Estimated by a model fitted to DFT

crystal & theory & remark & work of separation W_sep [J/m2] \\
\hline
In (101)–B-terminated YB2 (0001) interface & ML-estimated r²SCAN+rVV10 & this method has passed no lab check, and failed one on pairs that react & 2.43 \\